Note: every value here is a machine-learned estimate of the named method's result; none was calculated or measured. Some random noise has been added.

For the E$_{bind}$ (positive means attraction) for neutral defects of the vacancy–Sb complex (V$_\text{O}$–Sb$_\text{O}$) in quartz-type germanium dioxide, ML-predicted HSE yields 2.3 eV.
ML-predicted HSE puts the pairing energy (energy cost of separating the pair) for neutral pair from neutral constituents for the N_i–Te_N center in β-Si3N4 (P63/m) at 3.1 eV.
Q: What is the ML-predicted HSE binding energy (positive if they attract) (between neutral defects) for the Sb-Mo pair (Sb_C–Mo_i) in diamond (carbon)? A: about 1.1 eV.
The binding energy E_b (positive = bound) for neutral defects for Fe on Cd's site next to interstitial Cr in zinc-blende CdTe (F-43m), according to ML-predicted HSE, is 2.93 eV.
For the association energy (energy released on pairing, with all species neutral) of the Ag adatom immediately neighbouring an added Al atom on top of the layer in 1L WS2, ML-predicted HSE yields 1.4 eV.
Our ML-predicted HSE estimate of the binding energy (positive if they attract) (between neutral defects) for a Te substitutional on O adjacent to a vanadium interstitial in InGaZnO$_4$ (P2/m, No. 10, alloy in an ordered configuration) is -0.25 eV.
In the case of a Te–Ag defect pair (Te(As)–Ag(In)) in CuAu-I ordered In0.5Ga0.5As (P-4m2, ordered alloy structure), the binding energy (positive if they attract) (between neutral defects) from ML-predicted HSE is 1.1 eV.
